Rough figures, taken from calculations and perturbed at random

[approximate HSE06] ferroelectric orthorhombic HfO2, nearest-neighbor pair of Si on the Hf site and La on the Hf site (remark: some electrons of La_Hf–Si_Hf(-3) may be the host's own): -1/-3 ionization level above the VBM = 5.56 eV